Machine-learning estimates for possibly hypothetical materials (not simulated directly):

Calculations on tetragonal Ag4PtLa5 (space group P4/mmm) with ML-r²SCAN yield a spin-orbit-corrected formation energy per atom of -0.42 eV/atom.
Calculations on tetragonal PdCu2F8 (space group P-4) with ML-r²SCAN yield a spin-orbit-corrected formation energy per atom of -1.59 eV/atom.